monoclinic AlI3 (aluminium triiodide) (C2/m); ML-r2SCAN and r2SCAN+rVV10; static permittivity: 5.43
cubic titanium nickel boride (Ti2Ni6B) (Fm-3m), (110)-oriented surface; ML-RPBE; adsorption energy of O by RPBE: -1.52 eV
orthorhombic Sc2S3(001) grown on L-Mg2NF(001); ML-r2SCAN+rVV10 (remark: this method failed a lab check); work of separation: 1.04 J/m²
In2(TeO3)3 (P63/m), neutral Te vacancy, Te-rich; ML-r²SCAN; defect formation energy: 5.73 eV
cubic Li13As4N10Cl3 (Fm-3m); ML-r²SCAN; mean electron mass: 0.51 electron masses
SrPb(SeO4)2 (I-4); ML-r²SCAN (remark: without LO-TO splitting); top optical phonon: 834 cm⁻¹
PbTi0.25Ge0.75O3/Ba0.5Pb0.5Sn0.25Ti0.75O3 on SrTiO3(001); an ML model of a dielectric-dependent hybrid with spin–orbit coupling (remark: this method failed a lab check); hole barrier from the first layer into the second: 0.15 eV
orthorhombic thallium silver fluoride (Tl3Ag2F6) (Pmma), (011)-oriented surface; an ML model of the study of adsorption in HSE06 (starting from r2SCAN+rVV10's structures); adsorption energy of CO by HSE06: -0.15 eV
cubic HgZnIn4Se4S4 (F-43m), (100)-oriented surface; ML-r2SCAN+rVV10; surface energy: 0.50 J/m²
monoclinic actinium tantalum oxide (AcTaO4) (P21/c); ML-r²SCAN; hole mass: 3.5 m_e
cubic Y2Pd8Ga intermetallic (Pm-3); ML-r²SCAN; bulk modulus: 141 GPa
monoclinic AgCuNiSnO4 (P2/m); ML-r²SCAN; shear modulus: 42.0 GPa
cubic HfRu(110)/cubic NaCl(100), coincidence cell 2; ML-r2SCAN+rVV10 with HSE06 band edges (remark: this method failed a lab check); electron barrier: 1.66 eV
wurtzite-stannite Ag2HgSnS4, H in an interstitial position (H_i), in the growth that favours it most; ML-r2SCAN+rVV10 with HSE06 band edges (remark: further charges may be stable); formation energy with Fermi level in mid gap: 0.78 eV
hexagonal Al5C3N (P63/mmc); ML-DD-RSH-CAM; predicted band gap: 2.68 eV
tetragonal Y2TiAu2 intermetallic (P4/mbm); ML-r²SCAN; plasma frequency: 2.28 eV
orthorhombic zirconium mercury carbide (Zr3Hg2C2) (Pmmn), (001)-oriented surface; ML-r²SCAN; surface energy: 0.71 J/m²
Y3C (Cmcm); ML-PBEsol; energy of formation: -0.22 eV per atom
I41/a CaMoO4(001) on Ia-3 Sc2O3(100); ML-r2SCAN+rVV10 with HSE06 band edges; valence offset (film less substrate): -0.85 eV
tetragonal Y12HfAl3 intermetallic (P4/mmm); ML-r²SCAN; shear modulus: 31.2 GPa
monoclinic silver manganese iron oxide (AgMnFeO4) (P2/m); ML-r²SCAN; bulk modulus: 100 GPa
Ti3Ga deposited on Si(001), with interfacial Sb; ML-r2SCAN with HSE06 band edges (remark: this method failed a lab check); electron barrier: 0.28 eV
cubic Mo3Si(110)/orthorhombic GeS(100); ML-r2SCAN+rVV10 with HSE06 band edges (remark: this method failed a lab check); electron barrier: 0.64 eV
Ca(001) on a La2SiO5(100) substrate; ML-r2SCAN+rVV10 (remark: this method failed a lab check); work of separation: 1.02 J/m²